Estimates for ideal, clean interfaces

Imma Ca3GeO(110) on Pbam Ca2SnO4(010) was studied in ML-predicted r2SCAN+rVV10, where its ideal work of separation (W_sep) equals 1.96 J m-2.
TaSi2(0001)/hexagonal C(0001) was studied in ML-predicted r2SCAN+rVV10, where its ideal work of separation (W_sep) equals 0.44 J m-2.